Ni1 Pd1 Pt2 in R-3m, no. 166
functional: ML-r²SCAN
opaque-surface solar absorptance α_sol: 26 %